Surrogate-model predictions

- orthorhombic BaTiO3(100) on an orthorhombic Sr2Nb2O7(010) substrate: estimated r2SCAN+rVV10 interfacial work of separation 1.21 J/m^2
- cubic PdCu3(100) on an orthorhombic Gd3GaO6(110) substrate: estimated r2SCAN+rVV10 (remark: this method failed a lab check: work of separation) interfacial work of separation 1.13 J/m^2
- cubic Mo3Si(110) on a hexagonal Nb3S4(10-10) substrate: estimated r2SCAN+rVV10 interfacial work of separation 2.58 J/m^2
- hexagonal Ti3Al(0001) on a rhombohedral MgPdF6(0001) substrate: estimated r2SCAN+rVV10 (remark: this method failed a lab check: work of separation) interfacial work of separation 7.77 J/m^2
- SiO2(001) [P4_12_12] on a trigonal MgI2(0001) substrate: estimated r2SCAN+rVV10 interfacial work of separation 0.22 J/m^2
- orthorhombic ZrGe(110) on a trigonal Si3N4(10-10) substrate: estimated r2SCAN+rVV10 (remark: this method failed a lab check: work of separation) interfacial work of separation 2.9 J/m^2
- Fm-3m CoSi2(111) on Fm-3m KF(100): estimated r2SCAN+rVV10 (remark: this method failed a lab check: work of separation) interfacial work of separation 0.43 J/m^2
- cubic HfC(100) on a hexagonal PrBr3(11-20) substrate: estimated r2SCAN+rVV10 (remark: this method failed a lab check: work of separation) interfacial work of separation 0.33 J/m^2
- hexagonal MoC(10-10) on a cubic NaCl(110) substrate: estimated r2SCAN+rVV10 (remark: this method failed a lab check: work of separation) interfacial work of separation 0.46 J/m^2
- orthorhombic Ca2Ge(001) on a rhombohedral KLaO2(10-14) substrate: estimated r2SCAN+rVV10 interfacial work of separation 0.67 J/m^2
- P21/m HfTe3(001) on F-43m ZnS(100): estimated r2SCAN+rVV10 (remark: this method failed a lab check: work of separation) interfacial work of separation 0.37 J/m^2
- P63/mmc NbSe2(0001) on P63/mmc Ti2AlN(10-10): estimated r2SCAN+rVV10 interfacial work of separation 1.36 J/m^2
- hexagonal LaZn5(0001) on a cubic ZrRu(111) substrate: estimated r2SCAN+rVV10 interfacial work of separation 3.73 J/m^2
- Pm-3m KZnF3(100) on I4/mmm Ba2PbO4(001): estimated r2SCAN+rVV10 interfacial work of separation 0.91 J/m^2
- R-3m As(0001) on P-1 Te3SeO8(001): estimated r2SCAN+rVV10 (remark: this method failed a lab check: work of separation) interfacial work of separation 0.19 J/m^2
- Y(0001) coating on HfO2(001) (tetragonal zirconia structure): estimated r2SCAN+rVV10 (remark: this method failed a lab check: a work of adhesion's change between two substrates) interfacial work of separation 2.2 J/m^2
- cubic NiSi2(111) on a trigonal Sm2O2S(0001) substrate: estimated r2SCAN+rVV10 (remark: this method failed a lab check: work of separation) interfacial work of separation 1.99 J/m^2
- Cr(110) on B-ended TiB2(0001) (aluminium diboride structure): estimated r2SCAN+rVV10 (remark: this method has passed no lab check, and failed one on pairs that react) interfacial work of separation 5.52 J/m^2
- cubic CuAu3(110) on an orthorhombic Sr2Ta2O7(010) substrate: estimated r2SCAN+rVV10 (remark: this method failed a lab check: work of separation) interfacial work of separation 1.02 J/m^2
- hexagonal NiAs(10-11) on a tetragonal PbBrF(001) substrate: estimated r2SCAN+rVV10 (remark: this method failed a lab check: work of separation) interfacial work of separation 0.55 J/m^2
- Cmcm Pd3Te2(110) on I4/mmm HfH2(101): estimated r2SCAN+rVV10 interfacial work of separation 2.16 J/m^2
- tetragonal Ta2Si(101) on a cubic Ir(110) substrate: estimated r2SCAN+rVV10 interfacial work of separation 6.1 J/m^2
- Pm-3m TiIr3(100) on P42/mmc PtS(101): estimated r2SCAN+rVV10 (remark: this method failed a lab check: work of separation) interfacial work of separation 3.27 J/m^2
- F-43m AlP(110) on R3c BiAlO3(11-20): estimated r2SCAN+rVV10 interfacial work of separation 2.42 J/m^2
- rhombohedral NiTiO3(0001) on a trigonal HfSe2(0001) substrate: estimated r2SCAN+rVV10 interfacial work of separation 0.67 J/m^2
- cubic InTe(110) on a cubic Cs2ZrCl6(110) substrate: estimated r2SCAN+rVV10 (remark: this method failed a lab check: work of separation) interfacial work of separation 0.17 J/m^2
- W(110) [Im-3m] on an orthorhombic ZrGe(110) substrate: estimated r2SCAN+rVV10 interfacial work of separation 3.78 J/m^2
- cubic Pd(100) on a cubic Cs2SnCl6(100) substrate: estimated r2SCAN+rVV10 (remark: this method failed a lab check: work of separation) interfacial work of separation 0.38 J/m^2
- orthorhombic V2B3(111) on a hexagonal WC(10-10) substrate: estimated r2SCAN+rVV10 interfacial work of separation 4.02 J/m^2
- La(001) coating on B-terminated TaB2(0001) (aluminium diboride type): estimated r2SCAN+rVV10 (remark: this method has passed no lab check, and failed one on pairs that react) interfacial work of separation 3.65 J/m^2
- CoAl(110) on YAlO3(001) (orthorhombic perovskite structure): estimated r2SCAN+rVV10 (remark: this method failed a lab check: a work of adhesion's change between two substrates) interfacial work of separation 1.51 J/m^2
- monoclinic TaAs2(10-1) on a cubic Ir(100) substrate: estimated r2SCAN+rVV10 interfacial work of separation 3.53 J/m^2